Properties predicted by machine learning (not first-principles results).

With ML-r2SCAN, we obtain for tetragonal Zr₂Mn₅GeB₂ (P4/mbm, tetragonal) an interband ε2 (1.25 eV) of 28.5.

Calculations on SrPt (Pnma) with ML-r2SCAN yield an interband ε2 (1.25 eV) of 17.9.

With ML-r2SCAN, we obtain for tetragonal Ni₅NaAl₂ (I4/mmm, tetragonal) an interband ε2 (1.25 eV) of 36.3.

Calculations on Er2Ni2Te2PdPt2 (Pnma) with ML-r2SCAN yield an interband ε2 (1.25 eV) of 23.6.

With ML-r2SCAN, we obtain for monoclinic Mn₂Ru₇Sc₂ (C2/m, monoclinic) an interband ε2 (1.25 eV) of 54.2.

With ML-r2SCAN, we obtain for orthorhombic Ca₅La₂ScAl₇Pd₆ (Immm, orthorhombic) an interband ε2 (1.25 eV) of 25.8.

Calculations on tetragonal GaCu₆Pt₃Au₂ (P4/mmm, tetragonal) with ML-r2SCAN yield an interband ε2 (1.25 eV) of 27.7.

With ML-r2SCAN+rVV10, we obtain for tetragonal Ag₄BrTe₅ (I4/m, tetragonal) an interband ε2 (1.25 eV) of 12.4.

Calculations on orthorhombic Y₄VCr₂Co₄Cu₃ (Pmma, orthorhombic) with ML-r2SCAN yield an interband ε2 (1.25 eV) of 32.2.

With ML-r2SCAN, we obtain for triclinic AuSnAs (P1, triclinic) an interband ε2 (1.25 eV) of 21.8.

Calculations on Ca5La5Ge6 (Amm2) with ML-r2SCAN yield an interband ε2 (1.25 eV) of 15.7.

With ML-r2SCAN, we obtain for hexagonal Zr₂Ti₂GaC₃ (P6₃/mmc, hexagonal) an interband ε2 (1.25 eV) of 23.7.

Calculations on tetragonal Y₆Cu₈Ag₉Rh₁₂ (I4/mmm, tetragonal) with ML-r2SCAN yield an interband ε2 (1.25 eV) of 34.9.

Calculations on CoBi2Pd28Pt (P4/mmm) with ML-r2SCAN yield an interband ε2 (1.25 eV) of 41.5.

Calculations on orthorhombic Sc₆TiMn₂In₄Ga₈Co₃ (Amm2, orthorhombic) with ML-r2SCAN yield an interband ε2 (1.25 eV) of 31.2.

With ML-r2SCAN, we obtain for Zr2Ru5GeP2 (P4/mbm) an interband ε2 (1.25 eV) of 17.9.

With ML-r2SCAN, we obtain for tetragonal Y₂Zr₄Mn₂ZnGa₁₃ (P4/mmm, tetragonal) an interband ε2 (1.25 eV) of 32.3.

Calculations on tetragonal La₃Cu₃Si₇ (P4/mnc, tetragonal) with ML-r2SCAN yield an interband ε2 (1.25 eV) of 30.3.

Calculations on orthorhombic YIr (Pnma, orthorhombic) with ML-r2SCAN yield an interband ε2 (1.25 eV) of 35.8.

Calculations on cubic MgGa₅O₈ (P4₃32, cubic) with ML-r2SCAN yield an interband ε2 (1.25 eV) of 0.77.

Calculations on trigonal EuCuGa₃ (P-3m1, trigonal) with ML-r2SCAN yield an interband ε2 (1.25 eV) of 28.6.

Calculations on Nb3Al3N (Fd-3m) with ML-r2SCAN yield an interband ε2 (1.25 eV) of 28.8.

With ML-r2SCAN, we obtain for orthorhombic Ca₂MgPtAl₃Ge₂ (Amm2, orthorhombic) an interband ε2 (1.25 eV) of 17.1.

With ML-r2SCAN, we obtain for tetragonal Ni₇Bi₂ (P4₂/mnm, tetragonal) an interband ε2 (1.25 eV) of 39.6.

Calculations on hexagonal hafnium indium carbide (P6₃/mmc, hexagonal) with ML-r2SCAN yield an interband ε2 (1.25 eV) of 19.0.

Calculations on hexagonal TaWIr (P-62m, hexagonal) with ML-r2SCAN yield an interband ε2 (1.25 eV) of 28.5.

Calculations on rhombohedral Ce₇In₂₉Ni₇ (R-3m, rhombohedral) with ML-r2SCAN yield an interband ε2 (1.25 eV) of 41.3.

With ML-r2SCAN, we obtain for tetragonal Pd₁₂In₃Ge (P4/mmm, tetragonal) an interband ε2 (1.25 eV) of 30.7.

Calculations on rhombohedral In₈GaSn₆ (R-3, rhombohedral) with ML-r2SCAN yield an interband ε2 (1.25 eV) of 67.

With ML-r2SCAN, we obtain for orthorhombic PtAg₂₄Sn₇ (Imm2, orthorhombic) an interband ε2 (1.25 eV) of 33.7.

With ML-r2SCAN+rVV10, we obtain for monoclinic TiMnTe₄ (P2/m, monoclinic) an interband ε2 (1.25 eV) of 16.6.

Calculations on tetragonal BaNiIn₂Sn (I4mm, tetragonal) with ML-r2SCAN yield an interband ε2 (1.25 eV) of 18.6.